These calculated values have been blurred a little, so none is exact.

The approximate DFT (r2SCAN) value of the E_seg (from bulk Si) for Na as an interstitial at the interface of Si0.5Ge0.5 on Si(001) (0.84×10¹⁴ per cm²) (remark: the alloy is an ordered stand-in) is -0.24 eV.
In approximate DFT (r2SCAN), the interfacial segregation energy relative to bulk Si₀.₇₅Ge₀.₂₅ associated with Sn in place of Ge or Si at the interface of Si on Si0.75Ge0.25(001) (0.41×10¹⁴ per cm²) (remark: the alloy is an ordered stand-in) is about -0.03 eV.
When the Na interstitial at the interface between Ge and the Si(001) substrate (0.84 x 10^14 cm^-2) is treated with approximate DFT (r2SCAN), the E_seg (from bulk Si) is about -0.3 eV.
The interfacial segregation energy relative to bulk AlAs for AlAs on GaAs(001) with Cu incorporated interstitially at the interface (0.78 x 10^14 cm^-2), according to approximate DFT (r2SCAN), is 0.01 eV.
In this work, the E_seg (from bulk Si) for C in place of Ge or Si at the interface of Ge on Si(001) (1.69×10¹⁴ per cm²) at the approximate DFT (r2SCAN) level is about 0.01 eV.
Estimated interfacial segregation energy relative to bulk Si₀.₇₅Ge₀.₂₅ for Te_Ge or Te_Si at the interface between Si and the Si₀.₇₅Ge₀.₂₅(001) substrate (0.83 x 10^14 cm^-2) (remark: the alloy is an ordered stand-in) (approximate DFT (r2SCAN)): -0.10 eV.
With approximate DFT (r2SCAN), the interfacial segregation energy relative to bulk Si₀.₂₅Ge₀.₇₅ for Tl_Ge or Tl_Si at the Ge/Si₀.₂₅Ge₀.₇₅(001) heterointerface (1.59 x 10^14 cm^-2) (remark: the alloy is an ordered stand-in) is -0.08 eV.
We report the approximate DFT (r2SCAN) interfacial segregation energy relative to bulk Si₀.₅Ge₀.₅ for interstitial hydrogen at the interface of Si₀.₅Ge₀.₅ grown on (111)-oriented silicon (0.65 x 10^14 cm^-2) (remark: the alloy is an ordered stand-in) as 0.00 eV.
